Estimates for ideal, clean interfaces

| Crystal | Method | W_sep [J m⁻²] |
|---|---|---|
| face-centered cubic Au(100)/face-centered cubic Rh(110) interface | estimated r2SCAN+rVV10 | 3.38 |
| C49 HfGe₂(010)/trigonal V₆C₅(0001) interface | estimated r2SCAN+rVV10 | 3.97 |